Machine-learning estimates, not calculations

When interstitial Cl next to a Co interstitial in diamond cubic Si (Fd-3m) is calculated with surrogate HSE06, the binding energy at E_F = mid-gap is 0.01 eV.
When S on the O sublattice directly beside Ge substituting for In in cubic In2O3 is calculated with ML-predicted HSE06, the pair binding energy for a Fermi level at mid-gap is -0.08 eV.
When scandium replacing a zinc atom paired with interstitial potassium in sphalerite (ZnS) is calculated with ML-predicted HSE06, the complex binding energy with E_F at the conduction band's bottom is 0.62 eV.
When the first-neighbour pair formed by a single La atom replacing Hf and the Hf monovacancy in polar orthorhombic HfO2 is calculated with ML-estimated HSE06, the complex binding energy for total charge -5 is -0.13 eV.
We ran ML-HSE06 on interstitial Cl as a nearest neighbour of substitutional Mg on the Al site in 2H-AlN and found that its binding energy at E_F = the valence band's top is 0.78 eV.
We ran ML-estimated HSE06 on a single Mn atom replacing Zr with a single Sr atom replacing Hf as its nearest neighbour in HfZrO4 (Pc) (an ordered alloy) and found that its binding energy of the pair in charge state -4 is -0.44 eV.
We ran ML-predicted HSE06 on Ga on N's site next to a vacancy of Ga in wurtzite GaN and found that its binding energy associated with Ga_N(+2) + v_Ga(+1) → Ga_N–v_Ga(+3) is 7.39 eV.
We ran ML-estimated HSE06 on P on O's site next to Sb on Al's site in alpha-Al2O3 (R-3c) and found that its charge-conserving binding energy for P_O(+1) + Sb_Al(+2) → P_O–Sb_Al(+3) is 0.01 eV.